# Learned estimates of DFT results for possibly hypothetical materials (not simulated directly)

We ran ML-DFT (r2SCAN) on Ag3CdB5O10 (P21/c) and found that its predicted band gap Eg is 2.0 eV.

When triclinic ordered Ba2.5Ca2.5Ta1.5Nb1.5O13 (P-1) is calculated with ML-r2SCAN+U, the predicted band gap Eg is 3.1 eV.

We ran ML-DFT (r2SCAN) on triclinic Pt3NbO6 (P-1) and found that its predicted band gap Eg is 0.0 eV.

When orthorhombic TiGa3Ge2Rh5 (Immm) is calculated with ML-DFT (r2SCAN), the predicted band gap Eg is 0.0 eV.